| Compound | Space group | Case | Theory | Remark | Result |
|---|---|---|---|---|---|
| tetragonal Hf1 O4 Zr1(100) surface | P-4m2, no. 115 | - | ML-r²SCAN | - | E_surf 1.4 J/m^2 |
| CsCuAuVTe4 | Pna21 | - | ML-r2SCAN+rVV10 | - | estimated band gap 0.6 eV |
| orthorhombic Ag2 Ge1 S4 Sn1 | Pmn21, no. 31 | Sb substitutional on Sn, under the most favorable growth conditions for the defect | ML-r2SCAN with HSE06 band edges | further charges may be stable | defect formation energy at mid-gap 0.7 eV |
| Li4Sn3Te8 | C2/c | - | ML-r²SCAN | - | conduction-band effective mass 0.5 m0 |
| orthorhombic As1 H1 Na2 O4 | Pmma, no. 51 | - | ML-r2SCAN+U, with HSE06's ε∞ | - | static dielectric constant 5.9 |
| Ag2RhAsSe4 | I-4 | - | ML-r2SCAN+rVV10 | - | estimated band gap 0.1 eV |
| hexagonal Ti | P63/mmc, no. 194 | isolated Mn solute atom | ML-r²SCAN | - | dissolution energy from the elemental solute 0.1 eV |
| Nb3Pt on amorphous Al2O3 | - | - | ML-r²SCAN | a learned potential made the glass; this method failed a lab check | effective gate work function φ_m,eff 4.0 eV |
| tetragonal Ag1 Cd7 Cu1 Mg7 | P42/mmc, no. 131 | - | ML-r²SCAN | - | bulk elastic modulus 57 GPa |
| orthorhombic Ce1 Hf2 N3(011) surface | Immm, no. 71 | - | ML-RPBE | - | RPBE adsorption energy of H -0.8 eV |
| amorphous SiO2/HfO2 interface modified by an oxide layer of 50 at.% Mo and 50 at.% Li on a cation basis | - | - | ML-r²SCAN | a learned potential made the glass; this method failed a lab check; the HfO2 is largely crystalline | threshold-voltage change (ΔV_TH) -0.75 V |
| In0.3125Ga0.6875As–GaAs0.0625P0.9375 heterointerface grown on GaAs0.5625P0.4375(001) | - | - | ML-HSE06 + SOC | this method failed a lab check | barrier height for electrons going from In0.3125Ga0.6875As to GaAs0.0625P0.9375 0.3 eV |
| Rh(001) bonded to fluorite-structured PbF2(111) | - | - | ML-r2SCAN+rVV10 | this method failed a lab check | work of separation 1.0 J/m^2 |
| hexagonal Mo2 Na1 O8 Tl3 | P63mc, no. 186 | - | ML-r²SCAN | - | static dielectric constant 20 |
| Pm-3n V3Sb(110) on P63/m Ba4Ta2O9(0001) | - | - | ML-r2SCAN+rVV10 with HSE06 band edges | this method failed a lab check | n-type Schottky barrier height 0.9 eV |
| amorphous Zr90H10 at 2.199 g/cm³ | - | - | ML-r2SCAN+rVV10 | a learned potential made the glass | modulus of elasticity 72 GPa |